These calculated values have been blurred a little, so none is exact

approximate HSE06 run on monoclinic HfO2 (space group P21/c), In_Hf–Sn_Hf pair (remark: the host may rearrange around In_Hf–Sn_Hf(+1)) finished: (+/0) donor level above the valence band = 0.53 eV
approximate HSE06 run on c-Si, Pt_Si–Te_Si pair finished: Eb (Fermi level at the valence band maximum, positive if bound) = 0.32 eV